hexagonal Zr6NiSn2 (P-62m, no. 189) was studied in ML-r²SCAN, where its formation energy equals -0.48 eV/atom.
Al2WN4 (P63/mmc) was studied in ML-r²SCAN, where its mean electron effective mass equals 0.54 m_e.
hexagonal close-packed Os(0001) on a tetragonal TeO2(100) substrate was studied in ML-r2SCAN+rVV10 (remark: this method failed a lab check), where its work of separation equals 1.47 J/m².
Cs on Ba's site in Ba3In2O6 (I4/mmm) was studied in ML-r2SCAN with HSE06 band edges (remark: further charges may be stable), where its transition level above valence band (0/-1) equals 0.40 eV.
trigonal Sc2Al3InNi6Pt4 (P-3m1, no. 164) was studied in ML-r²SCAN, where its plasma frequency equals 3.90 eV.
the interface of KNbO3 with LaAlO3 on a (001) La0.5Bi0.5AlO3 substrate was studied in an ML model of a dielectric-dependent hybrid + spin-orbit coupling (remark: this method failed a lab check), where its electron barrier from the first layer into the second equals 2.71 eV.
Within ML-r2SCAN+rVV10 with HSE06 band edges, the cubic TiW(110) [bcc (110)]/cubic LaP(100) interface (remark: this method failed a lab check) is found to have an electron barrier of -0.53 eV.
Within ML-r²SCAN, an isolated Ru solute atom in body-centered cubic elemental tantalum is found to have a heat of solution from its element of -1.34 eV.